Approximate values: calculated results with some random noise added.

Estimated association energy (E_F at the CBM, positive = bound) for F on O's site next to interstitial H in rhombohedral LaAlO3 (R-3c) (approximate DFT-HSE06): 1.46 eV.
The association energy (C_B⁰ + C_N⁻¹ -> (C_B–C_N)⁻¹, positive = bound) obtained with approximate DFT-r2SCAN for the (C_N + C_B) complex in h-boron nitride is 1.2 eV.
The table lists the approximate DFT-HSE06 association energy (Al_Si⁻¹ + Al_Si⁻¹ -> (Al_Si–Al_Si)⁻², positive = bound) for Al on Si's site next to Al on Si's site in 3C-SiC (F-43m) as about -0.16 eV.
The approximate DFT-HSE06 functional places the association energy (P_Si⁻¹ + P_Si⁺¹ -> (P_Si–P_Si)⁰, positive = bound) for P on Si's site next to P on Si's site in HfSiO4 (I41/amd) at 0.3 eV.
Within the approximate DFT-HSE06 approximation, the association energy (E_F at the CBM, positive = bound) for the (As_Ge + As_Ge) complex in rutile germanium(IV) oxide (P4₂/mnm) takes the value about 0.1 eV.
With the approximate DFT-HSE06 functional, the association energy (E_F at the CBM, positive = bound) for the (Y_Zr + W_Hf) complex in monoclinic ordered Hf₀.₅Zr₀.₅O₂ (Pc, modeled as an ordered alloy) (remark: some electrons of W_Hf–Y_Zr(-7) may be the host's own; W_Hf–Y_Zr(-7) may not be converged; some electrons of W_Hf(-6) may be the host's own; W_Hf(-6) may not be converged; the host may rearrange around W_Hf(-6)) works out to -0.42 eV.
The association energy (Ge_Si⁰ + O_C⁺¹ -> (Ge_Si–O_C)⁺¹, positive = bound) that approximate DFT-HSE06 assigns to the (O_C + Ge_Si) complex in 4H-carborundum is 0.31 eV.
Approximate PBE0 predicts the association energy (Ti_Hf⁰ + Fᵢ⁰ -> (Ti_Hf–Fᵢ)⁰, positive = bound) for the (Fᵢ + Ti_Hf) complex in monoclinic hafnium(IV) oxide (remark: the host may rearrange around Ti_Hf–F_i(0); Ti_Hf–F_i can rearrange into a lower defect; the host may rearrange around F_i(0); F_i can rearrange into a lower defect) to be about 0.4 eV.
For the association energy (Lu_Hf⁻¹ + W_Hf⁻¹ -> (Lu_Hf–W_Hf)⁻², positive = bound) of the (W_Hf + Lu_Hf) complex in monoclinic hafnium(IV) oxide (P2₁/c), approximate PBE0 yields -0.1 eV.
The predicted association energy (Si_Zr⁻¹ + V_O⁰ -> (Si_Zr–V_O)⁻¹, positive = bound) for the (V_O + Si_Zr) complex in monoclinic zirconium(IV) oxide (P2₁/c), using approximate DFT-HSE06, is about 0.70 eV.
We consider the (V_O + F_O) complex in tetragonal germanium(IV) oxide, for which the approximate DFT-HSE06 association energy (E_F at the CBM, positive = bound) is 0.70 eV.
For the association energy (Nb_Hf⁰ + Si_Hf⁰ -> (Nb_Hf–Si_Hf)⁰, positive = bound) of Nb on Hf's site next to Si on Hf's site in monoclinic HfO2 (P21/c), approximate DFT-HSE06 yields 0.12 eV.
At the approximate DFT-r2SCAN level, the association energy (O_N⁺¹ + Si_B⁰ -> (O_N–Si_B)⁺¹, positive = bound) for the (Si_B + O_N) complex in h-boron nitride (P6₃/mmc) is 0.74 eV.
